Rough figures, taken from calculations and perturbed at random.

The approximate r²SCAN+rVV10 with HSE06 band edges number for the band offset VBM(AlN) − VBM(RbSmO2) of the AlN(0001)A [P6_3mc]/RbSmO2(0001) [R-3m] heterointerface (remark: 4f levels left out) is about -1.88 eV.
The interface separation energy obtained with approximate r²SCAN+rVV10 for the GdGaO3(100) [Pnma]/LiO(11-20) [P6_3/mmc] interface is about 1.0 J m-2.
Using approximate r²SCAN, we find that the maximum saddle-point energy of jumps in which the solute moves for vacancy-assisted diffusion of substitutional zinc on copper sites in fcc Cu (Fm-3m) is about 0.89 eV.
The value we adopt for the approximate HSE association energy (neutral defects, energy cost of separating the pair) of a complex of substitutional indium and substitutional platinum in diamond cubic Si is 1.3 eV.
The predicted segregation free energy at grain boundaries (ΔF_seg) for the Co(Hg) alloy at 400 K, using approximate r²SCAN, is -0.9 eV.
Here the (0/+) defect level above the top of the valence band for hafnium incorporated on the aluminum sublattice in θ-Al2O3 (C2/m) is given by approximate HSE as 5.60 eV.
Approximate r²SCAN predicts the association energy (B_Si^{-} + Mg_Si^{0} -> (B_Si-Mg_Si)^{-}, energy cost of separating the pair) for a complex of boron incorporated on the silicon sublattice and magnesium incorporated on the silicon sublattice in quartz (SiO2) (P3_221) (remark: the host may rearrange around Mg_Si(0)) to be about 1.76 eV.
The predicted segregation energy per defect for a Σ5(210) grain boundary in Co with C in hole 1 and P for its tight atom, in a 2-fold cell, using approximate LDA (VASP), is about -0.4 eV.
At the approximate HSE06 with spin–orbit coupling level, the band offset VBM(Hg0.125Cd0.875Se) − VBM(Zn0.9375Mg0.0625Te) for the junction between HgCdSe (12.5% Hg) and ZnMgTe (93.75% Zn), (001) orientation, at the in-plane lattice constant of GaSb is -0.9 eV.
The short answer is that the approximate HSE association energy (neutral defects, energy cost of separating the pair) for a beryllium-vacancy complex in diamond (C) is 5.4 eV.
The entry for Ni_i diffusion in hexagonal La2O3 (P-3m1, neutral charge state) records the approximate r²SCAN migration barrier in the (0 0 1) plane as 0.8 eV.
Question: For vacancy-assisted diffusion of substitutional magnesium on hafnium sites in monoclinic HfO2 (P2_1/c, 6- charge state) (remark: The guest and the vacancy have formal charges of one sign, so they may repel, and be kept together only by the definition), what is the Em in the (1 0 0) plane (upper bound) in approximate r²SCAN? Answer: 1.9 eV.
The table lists the approximate HSE metastable (-/0) defect level above the top of the valence band for a complex of magnesium incorporated on the aluminum sublattice and an interstitial hydrogen atom in theta-Al2O3 as 6.11 eV.
In the approximate HSE06 with spin–orbit coupling description of the junction between InGaSb (50% In) and Al0.5625Ga0.4375As0.125Sb0.875, (001) orientation, at the in-plane lattice constant of AlSb, the band offset VBM(In0.5Ga0.5Sb) − VBM(Al0.5625Ga0.4375As0.125Sb0.875) is 0.2 eV.
With the approximate HSE functional, the migration barrier in the (0 0 1) plane for Mn migration by the interstitial mechanism in WSe2 (P63/mmc, bulk 2H, charge +2, unpaired electrons: 5) works out to 0.8 eV.
Density functional theory with approximate r²SCAN puts the (0/+) defect level above the top of the valence band for Cl on C's site next to P on C's site in 4H-SiC (P63mc) at 2.8 eV.
